Estimated by a model fitted to DFT

Formula	Space group	Case	Method	Migration barrier [eV]
F$_{3}$Y	Pnma	Au interstitial migration, orthorhombic, +3 charge state	surrogate r2SCAN	1.98